Lu on ZnO(0001) was studied in ML-r2SCAN with HSE06 band edges (remark: this method failed a lab check), where its Ec − EF at the interface equals 0.14 eV.

Within ML-r2SCAN with HSE06 band edges, the ZrAl3/diamond(001) metal-semiconductor junction (remark: this method failed a lab check) is found to have an Ec − EF at the interface of 4.14 eV.